# A fitted model's guesses for real and hypothetical materials

ML-r²SCAN run on Be₂In₂O₅Zn [Cm], beryllium–zinc anti-site defect pair, charge: 0 finished: energy to exchange two nearby atoms = -0.1 eV